Machine-learning estimates, not calculations

Compound & Space group & System & Functional & Result \\
\hline
monoclinic zirconium oxide & - & P$_{Zr}$–Cl$_{O}$ complex & ML-HSE06 hybrid DFT & pair binding energy for Cl$_{O}^{•••}$ + P$_{Zr}^{•}$ -> (Cl$_{O}$-P$_{Zr}$)$^{••••}$ (positive if bound) 0.81 eV \\
wurtzite gallium(III) nitride & - & Na$_{Ga}$–I$_{N}$ complex & ML-HSE06 hybrid DFT & pair binding energy for E$_{F}$ = E$_{v}$ + E$_{g}$/2 (positive if bound) 2.55 eV \\
alpha-aluminium oxide & R$\bar{3}$c, rhombohedral & Si$_{O}$–Re$_{Al}$ complex & estimated HSE06 hybrid DFT & pair binding energy for neutral pair from neutral constituents (positive if bound) 3.12 eV \\
monoclinic hafnium dioxide & P2$_{1}$/c, monoclinic & P$_{Hf}$–In$_{Hf}$ complex & surrogate HSE06 hybrid DFT & pair binding energy for neutral pair from neutral constituents (positive if bound) 4.17 eV \\
CuAu-I ordered InGaAs$_{2}$ & - & Y$_{In}$–P$_{In}$ complex, an ordered alloy & estimated HSE06 hybrid DFT & pair binding energy for P$_{In}^{•}$ + Y$_{In}^{×}$ -> (P$_{In}$-Y$_{In}$)$^{•}$ (positive if bound) 0.18 eV \\
rhombohedral lanthanum aluminum oxide & R$\bar{3}$c, rhombohedral & Nb$_{La}$–Mo$_{Al}$ complex & estimated HSE06 hybrid DFT & pair binding energy for Mo$_{Al}^{•••}$ + Nb$_{La}^{••}$ -> (Mo$_{Al}$-Nb$_{La}$)$^{•••••}$ (positive if bound) -0.44 eV \\
4H-SiC & P63mc & F on C's site next to interstitial Si & surrogate HSE06 hybrid DFT & pair binding energy for p-type limit, E$_{F}$ = E$_{v}$ (positive if bound) -1.77 eV \\
zinc-blende aluminum arsenide & - & vanadium interstitial paired with a Na interstitial & ML-HSE06 hybrid DFT & pair binding energy for n-type limit, E$_{F}$ = E$_{c}$ (positive if bound) 0.39 eV \\
diamond cubic silicon & Fd$\bar{3}$m, cubic & Li$_{i}$–Ru$_{Si}$ complex & surrogate HSE06 hybrid DFT & pair binding energy for Ru$_{Si}$′ + Li$_{i}^{•}$ -> (Ru$_{Si}$-Li$_{i}$)$^{×}$ (positive if bound) 0.77 eV \\
rock-salt magnesia & - & Cu$_{i}$–P$_{O}$ complex & ML-estimated HSE06 hybrid DFT & pair binding energy for P$_{O}$′ + Cu$_{i}$′ -> (P$_{O}$-Cu$_{i}$)′′ (positive if bound) 0.66 eV \\
wurtzite aluminum nitride & P6$_{3}$mc, hexagonal & Y$_{Al}$–P$_{N}$ complex & ML-estimated HSE06 hybrid DFT & pair binding energy for P$_{N}^{••}$ + Y$_{Al}^{×}$ -> (P$_{N}$-Y$_{Al}$)$^{••}$ (positive if bound) 0.57 eV \\
cubic scandium(III) oxide & Ia$\bar{3}$, cubic & Na$_{i}$–S$_{O}$ complex & ML-predicted HSE06 hybrid DFT & pair binding energy for neutral pair from neutral constituents (positive if bound) 0.34 eV \\
sphalerite-type cadmium telluride & - & P$_{Cd}$–I$_{Te}$ complex & ML-HSE06 hybrid DFT & pair binding energy for I$_{Te}^{•}$ + P$_{Cd}$′ -> (I$_{Te}$-P$_{Cd}$)$^{×}$ (positive if bound) 0.8 eV \\
Cu$_{2}$O (dicopper oxide) & Pn$\bar{3}$m, cubic & Nb$_{Cu}$–Nb$_{Cu}$ complex & ML-HSE06 hybrid DFT & pair binding energy for neutral pair from neutral constituents (positive if bound) 0.12 eV \\
β-silicon nitride & - & Ca$_{Si}$–Ca$_{Si}$ complex & surrogate HSE06 hybrid DFT & pair binding energy for Ca$_{Si}$′′ + Ca$_{Si}$′ -> (Ca$_{Si}$-Ca$_{Si}$)′′′ (positive if bound) -0.35 eV \\
sphalerite zinc telluride & - & V$_{Te}$–S$_{Te}$ complex & ML-HSE06 hybrid DFT & pair binding energy for neutral pair from neutral constituents (positive if bound) 0.24 eV \\
α-quartz silicon dioxide & - & O$_{i}$–F$_{i}$ complex & estimated HSE06 hybrid DFT & pair binding energy for F$_{i}$′ + O$_{i}$′′ -> (F$_{i}$-O$_{i}$)′′′ (positive if bound) -1.01 eV \\
monoclinic gallia & - & Ta$_{Ga}$–Hf$_{Ga}$ complex & ML-HSE06 hybrid DFT & pair binding energy for Hf$_{Ga}^{•}$ + Ta$_{Ga}^{•}$ -> (Hf$_{Ga}$-Ta$_{Ga}$)$^{••}$ (positive if bound) -0.27 eV \\
cubic zinc(II) selenide & - & F$_{i}$–O$_{Se}$ complex & estimated HSE06 hybrid DFT & pair binding energy for E$_{F}$ = E$_{v}$ + E$_{g}$/2 (positive if bound) 0.39 eV \\
tetragonal strontium titanium oxide & I4/mcm, tetragonal & Sc$_{Ti}$–Ag$_{Ti}$ complex & ML-estimated HSE06 hybrid DFT & pair binding energy for Ag$_{Ti}^{×}$ + Sc$_{Ti}$′ -> (Ag$_{Ti}$-Sc$_{Ti}$)′ (positive if bound) 0.01 eV \\
InGaZnO$_{4}$ (IGZO) & P2/m, monoclinic & Zr$_{Ga}$–Ga$_{Zn}$ complex, an ordered alloy & estimated HSE06 hybrid DFT & pair binding energy for Ga$_{Zn}^{•}$ + Zr$_{Ga}^{•}$ -> (Ga$_{Zn}$-Zr$_{Ga}$)$^{••}$ (positive if bound) -0.28 eV \\
rutile germanium oxide & P4$_{2}$/mnm, tetragonal & P$_{Ge}$–N$_{O}$ complex & surrogate HSE06 hybrid DFT & pair binding energy for N$_{O}^{•••}$ + P$_{Ge}^{•}$ -> (N$_{O}$-P$_{Ge}$)$^{••••}$ (positive if bound) -0.2 eV \\
rutile stannic oxide & - & Mn$_{Sn}$–Ge$_{Sn}$ complex & ML-predicted HSE06 hybrid DFT & pair binding energy for Ge$_{Sn}^{×}$ + Mn$_{Sn}$′ -> (Ge$_{Sn}$-Mn$_{Sn}$)′ (positive if bound) 0.01 eV \\
bixbyite indium sesquioxide & - & Sr$_{In}$–Be$_{In}$ complex & ML-HSE06 hybrid DFT & pair binding energy for Be$_{In}$′ + Sr$_{In}$′ -> (Be$_{In}$-Sr$_{In}$)′′ (positive if bound) 0 eV \\